{"compound": "BiO₀.₅₁₆N₀.₆₅₆ glass", "method": "ML-r²SCAN with HSE06's shift", "remark": "a learned potential made the glass; this method failed a lab check", "estimated Tauc gap [eV]": 1.9}
{"compound": "Cu₃₃Sb₅₁Te₁₆ glass (at.%)", "method": "ML-r²SCAN with HSE06's shift", "remark": "a learned potential made the glass; this method failed a lab check", "estimated Tauc gap [eV]": 0.6}